1. KPO3 in P2/c: ML-r2SCAN electronic permittivity by r2SCAN 2.26
2. YOSe in Cmce: ML-HSE06 electronic permittivity 6.35
3. Al2LuYC2O2 in R-3m, no. 166: ML-r2SCAN electronic permittivity by r2SCAN 7.11
4. In10Cd4CuAg5Li4S24 in P-4, no. 81: ML-r2SCAN electronic permittivity by r2SCAN 6.08
5. Y3BiO7 in Cmcm: ML-HSE06, on the structure from r2SCAN electronic permittivity in HSE06 4.16
6. Al2BAs3O12 in P-1, no. 2: ML-HSE06, on the structure from r2SCANh electronic permittivity in HSE06 2.86
7. Sr2TeBr2 in P-3m1, no. 164: ML-r2SCAN electronic permittivity by r2SCAN 3.75
8. Ba2AgPuO6 in I4/m: ML-HSE06 electronic permittivity 5.19
9. Ag3TaTe4 in P-43m: ML-r2SCAN electronic permittivity by r2SCAN 6.64
10. W2MgCaN4 in P-3m1, no. 164: ML-r2SCAN electronic permittivity by r2SCAN 10.8
11. α-barium dichromate: ML-r2SCAN electronic permittivity by r2SCAN 3.21
12. V2Gd2O7 in C2, no. 5: ML-r2SCAN and HSE06 electronic permittivity 4.52
13. Ga3AlN4 in P-43m: ML-r2SCAN electronic permittivity 5.09
14. HfTeS4 in P2/m, no. 10: ML-r2SCAN and r2SCAN+rVV10 electronic permittivity 10.8
15. As2SbO6F in Imma, no. 74: ML-r2SCAN electronic permittivity by r2SCAN 3.14
16. CdNiC2O6 in R-3, no. 148: ML-HSE06, on the structure from r2SCAN+U electronic permittivity 3.17
17. NpRb2Br4F2 in C2/m, no. 12: ML-HSE06 electronic permittivity 2.80
18. Cs12SrHfTe4O11 in Ama2: ML-r2SCAN electronic permittivity by r2SCAN 3.35
19. CdHgSbBr in Pmma, no. 51: ML-r2SCAN and r2SCAN+rVV10 electronic permittivity 6.79
20. Cu8Tl3Y4NaTe2O22 in P-1, no. 2: ML-r2SCAN electronic permittivity by r2SCAN 5.60
21. Gd6CuO12 in P3: ML-r2SCAN and PBEsol+U electronic permittivity 7.66
22. BTe3As3 in Pbam, no. 55: ML-r2SCAN electronic permittivity by r2SCAN 10.9
23. NiPtF6 in Fm-3m: ML-HSE06, on the structure from r2SCAN+U electronic permittivity 2.61
24. Be3BPSe3 in Pmc2_1, no. 26: ML-r2SCAN electronic permittivity by r2SCAN 6.47